Surrogate-model predictions for materials that may not exist (not simulated directly):

| Crystal | Symmetry | Functional | Estimated least direct gap slope with log volume [eV] |
|---|---|---|---|
| CdBe3Se4 | P-1, No. 2 | ML-r²SCAN+rVV10 | -1.59 |
| CaLuO2(OH) | P21/c | ML-DFT (r2SCAN) | -4.89 |
| SrMg3Mn2AlO8 | R3, No. 146 | ML-r²SCAN+U | -0.37 |
| LaAs3S6 | P21/m, No. 11 | ML-r²SCAN+rVV10 | -0.64 |
| NaLa8Pt4W2O23 | P21, No. 4 | ML-DFT (r2SCAN) | -0.06 |
| Rb3Li2FeMo4O16 | I-42d, No. 122 | ML-DFT (r2SCAN) | -0.02 |
| C8H15NO6 | P21, No. 4 | ML-r²SCAN+rVV10 | 0.72 |
| Y2H2SO | R3m, No. 160 | ML-DFT (r2SCAN) | -0.68 |
| InAl3P4 | P-43m | ML-DFT (r2SCAN) | 1.36 |
| Hf3SnO8 | Immm, No. 71 | ML-DFT (r2SCAN) | -7.92 |
| CdPtTeO6 | P-31c, No. 163 | ML-DFT (r2SCAN) | -5.14 |
| BaCu2S4 | P21/m, No. 11 | ML-DFT (r2SCAN) | -0.14 |
| Ti3Pt4Zn2Sb2 | Pca21 | ML-DFT (r2SCAN) | -0.58 |
| Ga2Ag3AsS7 | P-1, No. 2 | ML-DFT (r2SCAN) | 0.27 |
| Sr4Ta2O9 | P-3c1, No. 165 | ML-DFT (r2SCAN) | -3.58 |
| NaCoO2 | P4/nmm | ML-r²SCAN+U | 0.11 |
| Li4Ac2CrP2O13 | Cm | ML-DFT (r2SCAN) | -0.45 |
| C20H6F10N2 | P-1, No. 2 | ML-r²SCAN+rVV10 | 0.45 |
| RePOCl8 | Pnma, No. 62 | ML-r²SCAN+rVV10 | 0.36 |
| KY(CoO3)2 | C2/c, No. 15 | ML-DFT (r2SCAN) | 0.52 |
| cesium strontium chloride | Pm-3m, No. 221 | ML-r²SCAN+rVV10 | -3.21 |
| β-silicon tetrabromide | - | ML-r²SCAN+rVV10 | 0.49 |
| FeSiSe3 | C2/m, No. 12 | ML-r²SCAN+rVV10 | 0.89 |